Estimates for ideal, clean interfaces

Calculations on Pnma Ir3Si4(100) on I4/mcm Ta2B(001) with ML-predicted r²SCAN+rVV10 yield an ideal work of separation of 4.3 J/m^2. Calculations on NbSe₂(0001) on top of Ag(111) with ML-predicted r²SCAN+rVV10 yield an ideal work of separation of 1.2 J/m^2. Calculations on BiAlO₃(11-20) on top of Ga₂Se₃(010) with ML-predicted r²SCAN+rVV10 yield an ideal work of separation of 1.1 J/m^2. With ML-predicted r²SCAN+rVV10, we obtain for P4/nmm AcOCl(001) on P42/mnm CoF2(100) an ideal work of separation of 0.9 J/m^2. Calculations on Y₂C(10-14) on top of Sr(0001) with ML-predicted r²SCAN+rVV10 yield an ideal work of separation of 1.1 J/m^2. With ML-predicted r²SCAN+rVV10, we obtain for Ir(001)/TaSi₂(0001) (C40 structure) (remark: this method has passed no lab check, and failed one on pairs that react) an ideal work of separation of 5.7 J/m^2. Calculations on FeRh(111) on top of CaMg₂Sb₂(0001) with ML-predicted r²SCAN+rVV10 (remark: this method failed a lab check: work of separation) yield an ideal work of separation of 2.1 J/m^2. With ML-predicted r²SCAN+rVV10, we obtain for YPo(100) on top of bcc W(100) an ideal work of separation of 2.6 J/m^2. Calculations on TaB(010) on top of Nb₃Te₄(10-10) with ML-predicted r²SCAN+rVV10 yield an ideal work of separation of 2.6 J/m^2. Calculations on Co₂Si(001) on top of BaBiO₃(111) with ML-predicted r²SCAN+rVV10 (remark: this method failed a lab check: work of separation) yield an ideal work of separation of 3 J/m^2. With ML-predicted r²SCAN+rVV10, we obtain for Cu(110) on top of wurtzite CuI(10-10) (remark: this method failed a lab check: work of separation) an ideal work of separation of 1.3 J/m^2. With ML-predicted r²SCAN+rVV10, we obtain for Sb₂Te₂Se(0001) on top of cubic GeTe(111) an ideal work of separation of 0.4 J/m^2.